# Estimates from a network trained on simulations for possibly hypothetical materials (not simulated directly)

ML-r2SCAN shifted to the HSE06 gap gives triclinic Cs3CaMgCuF9 [P-1] an energy at which direct absorption first reaches 1 per micrometre of 5.81 eV.